Rough figures, taken from calculations and perturbed at random

With approximate HSE06, we obtain for the tellurium–sulfur complex (Te_Si–S_Si) in diamond cubic silicon a charge-state transition level (+1/0) referenced to the VBM of 0.9 eV.
With approximate HSE06, we obtain for the nitrogen–nitrogen complex (N_i–N_i) in 2H-aluminum nitride a charge-state transition level (-1/-2) referenced to the VBM of 2.99 eV.
Calculations on the titanium–silicon complex (Ti_Si–Si_N) in β-silicon nitride (space group P6_3/m) with approximate HSE06 yield a charge-state transition level (0/-2) referenced to the VBM of 3.32 eV.
Calculations on the vacancy–vacancy complex (V_B–V_As) in cubic boron arsenide (space group F-43m) with approximate HSE06 (remark: v_As–v_B(-1) can rearrange into a lower defect; v_As–v_B can rearrange into a lower defect) yield a charge-state transition level (0/-1) referenced to the VBM of 0.3 eV.